Surrogate-model predictions for real and hypothetical materials (not simulated directly)

[an ML model of a dielectric-dependent hybrid + spin-orbit coupling] KxNa1−xNbO3 (x = 0.5)–LaGaO3 heterointerface, strained to KTaO3 (001) (remark: this method failed a lab check): barrier height for electrons going from K0.5Na0.5NbO3 to LaGaO3 = 2.44 eV
[an ML model of a dielectric-dependent hybrid + spin-orbit coupling] SrZrO3/PbZr0.5Ti0.5O3 on GdScO3(001) (remark: this method failed a lab check): barrier height for electrons going from SrZrO3 to PbZr0.5Ti0.5O3 = -1.35 eV
[an ML model of a dielectric-dependent hybrid + spin-orbit coupling] AgNbO3–KTaO3 heterointerface, strained to BaSn0.25Ti0.75O3 (001) (remark: this method failed a lab check): barrier height for electrons going from AgNbO3 to KTaO3 = 0.66 eV
[an ML model of a dielectric-dependent hybrid + spin-orbit coupling] PbSnO3/KNbO3 on KTaO3(001) (remark: this method failed a lab check): barrier height for electrons going from PbSnO3 to KNbO3 = -0.68 eV
[an ML model of a dielectric-dependent hybrid + spin-orbit coupling] KTaO3–LaScO3 heterointerface, strained to PrScO3 (001) (remark: this method failed a lab check): barrier height for electrons going from KTaO3 to LaScO3 = 2.51 eV
[an ML model of a dielectric-dependent hybrid + spin-orbit coupling] PbZr0.25Ti0.75O3/PbSnO3 on PbSnO3(001) (remark: this method failed a lab check): barrier height for electrons going from PbZr0.25Ti0.75O3 to PbSnO3 = 0.22 eV
[an ML model of a dielectric-dependent hybrid + spin-orbit coupling] PbZrxTi1−xO3 (x = 0.75)–SrZrO3 heterointerface, strained to BaSn0.5Ti0.5O3 (001) (remark: this method failed a lab check): barrier height for electrons going from PbZr0.75Ti0.25O3 to SrZrO3 = 1.38 eV
[an ML model of a dielectric-dependent hybrid + spin-orbit coupling] YxBi1−xScO3 (x = 0.5)–KNbO3 heterointerface, strained to KNb0.75Sb0.25O3 (001) (remark: this method failed a lab check): barrier height for electrons going from Y0.5Bi0.5ScO3 to KNbO3 = -2.05 eV
[an ML model of a dielectric-dependent hybrid + spin-orbit coupling] β-Al0.25In0.25Ga1.5O3–β-(InxGa1−x)2O3 (x = 0.125) heterointerface, strained to β-Al0.25In0.25Ga1.5O3 (001) (remark: this method failed a lab check): barrier height for electrons going from β-Al0.25In0.25Ga1.5O3 to β-In0.25Ga1.75O3 = -0.16 eV
[an ML model of a dielectric-dependent hybrid + spin-orbit coupling] KTaxNb1−xO3 (x = 0.75)–SrHfO3 heterointerface, strained to PbZr0.5Ti0.5O3 (001) (remark: this method failed a lab check): barrier height for electrons going from KTa0.75Nb0.25O3 to SrHfO3 = 2.61 eV
[an ML model of a dielectric-dependent hybrid + spin-orbit coupling] KTaxSb1−xO3 (x = 0.5)–NaTaO3 heterointerface, strained to SrTiO3 (001) (remark: this method failed a lab check): barrier height for electrons going from KTa0.5Sb0.5O3 to NaTaO3 = -0.75 eV
[an ML model of a dielectric-dependent hybrid + spin-orbit coupling] β-Al0.75In0.25GaO3/β-Al1.5In0.5O3 on β-Ga2O3(010) (remark: this method failed a lab check): barrier height for electrons going from β-Al0.75In0.25GaO3 to β-Al1.5In0.5O3 = 0.30 eV
[an ML model of a dielectric-dependent hybrid + spin-orbit coupling] β-AlGaO3–β-AlxIn1−xGaO3 (x = 0.75) heterointerface, strained to β-In0.25Ga1.75O3 (010) (remark: this method failed a lab check): barrier height for electrons going from β-AlGaO3 to β-Al0.75In0.25GaO3 = -0.50 eV
[an ML model of a dielectric-dependent hybrid + spin-orbit coupling] BaxPb1−xZrO3 (x = 0.5)–SrZrO3 heterointerface, strained to BaSnO3 (001) (remark: this method failed a lab check): barrier height for electrons going from Ba0.5Pb0.5ZrO3 to SrZrO3 = 0.62 eV
[an ML model of a dielectric-dependent hybrid + spin-orbit coupling] β-(AlxIn1−x)2O3 (x = 0.75)–β-(AlxGa1−x)2O3 (x = 0.25) heterointerface, strained to β-Ga2O3 (010) (remark: this method failed a lab check): barrier height for electrons going from β-Al1.5In0.5O3 to β-Al0.5Ga1.5O3 = -0.32 eV
[an ML model of a dielectric-dependent hybrid + spin-orbit coupling] BaxPb1−xHfO3 (x = 0.5)–SrxPb1−xHfO3 (x = 0.5) heterointerface, strained to SrTiO3 (001) (remark: this method failed a lab check): barrier height for electrons going from Ba0.5Pb0.5HfO3 to Sr0.5Pb0.5HfO3 = 0.27 eV